Estimates, from a fitted model

For each compound: ML-estimated melting temperature [K]; ML-estimated Young's modulus [GPa]; ML-estimated average volume per atom [Å³]
V2H4CS 1128, 110, 9.05
Cr3Bi2SeS 1141, 67, 20.7
ErRe2 2767, 180, 18.27
Te7Y5 1811, 59, 32.7
Au12Mo 1165, 80, 16.81
cesium calcium iodide 925, 17, 44.7
monoclinic LiTlTe2 (P2_1/c) 740, 23, 30.1
Sc26Ru8In9 1433, 110, 20.9
I3N 306, 14, 36.8
Ta3Co13Ni 1634, 260, 11.87
tetragonal TlAlTe2 (I4/mcm) 1142, 37, 30.8
Cs2TeO4 1038, 27, 23.0
Nb5Ge4 2124, 250, 16.53
NH4HBr2 443, 18, 13.89
BaIn4Se7 1244, 43, 28.7
hexagonal NGe3 (P6_3/mmc) 945, 110, 17.68